ML-r²SCAN predicts that Zn<sub>2</sub>MgP<sub>2</sub> in P-3m1 (remark: without LO-TO splitting) has a highest phonon wavenumber at q = 0 (without LO–TO splitting) of 305 1/cm.
ML-r2SCAN+U gives VScO<sub>3</sub> in Cc (remark: without LO-TO splitting) a highest phonon wavenumber at q = 0 (without LO–TO splitting) of 683 1/cm.
ML-r²SCAN predicts that CoLuO<sub>3</sub> in P6<sub>3</sub>/mmc (remark: without LO-TO splitting) has a highest phonon wavenumber at q = 0 (without LO–TO splitting) of 726 1/cm.
ML-r2SCAN+U predicts that Ni<sub>15</sub>Cr<sub>2</sub>RbGe<sub>7</sub>O<sub>36</sub> in Pnma (remark: without LO-TO splitting) has a highest phonon wavenumber at q = 0 (without LO–TO splitting) of 835 1/cm.
ML-r2SCAN+U+rVV10 gives FeAl<sub>2</sub>I<sub>9</sub>Br<sub>8</sub>Cl<sub>4</sub> in P2/c (remark: without LO-TO splitting) a highest phonon wavenumber at q = 0 (without LO–TO splitting) of 424 1/cm.
ML-r2SCANh gives Ce3Hg5Pb2N6O26 in R3 (remark: without LO-TO splitting) a highest phonon wavenumber at q = 0 (without LO–TO splitting) of 1305 1/cm.
ML-r²SCAN gives Li5ReO6 in C2/m (remark: without LO-TO splitting) a highest phonon wavenumber at q = 0 (without LO–TO splitting) of 813 1/cm.
ML-r²SCAN gives TiHf<sub>4</sub>C<sub>5</sub> in R-3m (remark: without LO-TO splitting) a highest phonon wavenumber at q = 0 (without LO–TO splitting) of 686 1/cm.
ML-r²SCAN predicts that PdFe<sub>15</sub> in Imma (remark: without LO-TO splitting) has a highest phonon wavenumber at q = 0 (without LO–TO splitting) of 314 1/cm.
ML-r²SCAN gives Sr6Al3InP8O32 in P-4n2 (remark: without LO-TO splitting) a highest phonon wavenumber at q = 0 (without LO–TO splitting) of 1200 1/cm.
ML-HSE06 predicts that LiFe25Pt4O46 in C2/c (remark: without LO-TO splitting) has a highest phonon wavenumber at q = 0 (without LO–TO splitting) of 742 1/cm.
ML-r²SCAN gives InCo(CN)6 in P63/mmc (remark: without LO-TO splitting) a highest phonon wavenumber at q = 0 (without LO–TO splitting) of 2374 1/cm.
ML-r2SCAN+rVV10 gives GaS<sub>2</sub>H in Cm (remark: without LO-TO splitting) a highest phonon wavenumber at q = 0 (without LO–TO splitting) of 2316 1/cm.
ML-r²SCAN predicts that Ti<sub>3</sub>MgLa<sub>2</sub>Sr<sub>2</sub>O<sub>12</sub> in P1 (remark: without LO-TO splitting) has a highest phonon wavenumber at q = 0 (without LO–TO splitting) of 814 1/cm.
ML-r²SCAN gives WBiYO<sub>6</sub> in P4<sub>2</sub>nm (remark: without LO-TO splitting) a highest phonon wavenumber at q = 0 (without LO–TO splitting) of 829 1/cm.
ML-r2SCAN+U gives Ti<sub>2</sub>WO<sub>6</sub> in P4<sub>2</sub>/mnm (remark: without LO-TO splitting) a highest phonon wavenumber at q = 0 (without LO–TO splitting) of 808 1/cm.